Rough figures, taken from calculations and perturbed at random.

In the approximate r²SCAN description of titanium in ruthenium at 650 K, the segregation energy at the deepest site is 0.0 eV.
The approximate r²SCAN data give the segregation energy at the deepest site for indium in molybdenum at 750 K as about -1.28 eV.
Within the approximate r²SCAN approximation, the segregation energy at the deepest site for lithium in hexagonal close-packed cobalt at 550 K takes the value -0.3 eV.
Method: approximate r²SCAN; property: segregation energy at the deepest site; structure: P in Ru at 600 K; value: -1.51 eV.
Evaluating the segregation energy at the deepest site for manganese in cobalt at 400 K with approximate r²SCAN gives about -0.26 eV.
The table lists the approximate r²SCAN segregation energy at the deepest site for Cu in Co at 650 K as -0.2 eV.
For the segregation energy at the deepest site of Na in W at 850 K, approximate r²SCAN yields about -1.23 eV.
If approximate r²SCAN is used for bromine in ruthenium at 500 K, the resulting segregation energy at the deepest site is -2.07 eV.
For zirconium in iridium at 750 K, the segregation energy at the deepest site expected from approximate r²SCAN is -0.88 eV.
For tellurium in cobalt at 800 K, approximate r²SCAN gives the segregation energy at the deepest site as about -1.13 eV.
This section concerns tantalum in titanium at 850 K, whose segregation energy at the deepest site in approximate r²SCAN is 0.17 eV.
The table lists the approximate r²SCAN segregation energy at the deepest site for silicon in platinum at 450 K as about -1.33 eV.
In the approximate r²SCAN description of lead in iridium at 750 K, the segregation energy at the deepest site is about -1.77 eV.
Entry for antimony in silver at 600 K: approximate r²SCAN segregation energy at the deepest site = -0.47 eV.
What does approximate r²SCAN give for the segregation energy at the deepest site of C in hcp Co at 500 K? about -0.5 eV.
The segregation energy at the deepest site for Li in Ag at 500 K, according to approximate r²SCAN, is -0.20 eV.
The segregation energy at the deepest site for Nb in hcp Co at 850 K, according to approximate r²SCAN, is -0.5 eV.
If approximate r²SCAN is used for vanadium in Ta at 900 K, the resulting segregation energy at the deepest site is about -0.5 eV.
